* GdSc(BO3)2 in #148: ML-r²SCAN formation energy -3.30 eV per atom
* AgCa4(BO3)3 in Ama2, N on O's site: ML-r²SCAN with HSE06 band edges (remark: further charges may be stable) transition level above valence band (+1/0) 0.33 eV
* MgTl2IrO6 in #146: ML-r²SCAN shear modulus 46.3 GPa
* interface of CaSnO3 with K0.5Ag0.5Ta0.75Nb0.25O3, (001) orientation, at the in-plane lattice constant of La0.5Y0.5ScO3: an ML model of a dielectric-dependent hybrid + spin-orbit coupling (remark: this method failed a lab check) hole barrier from the first layer into the second -0.95 eV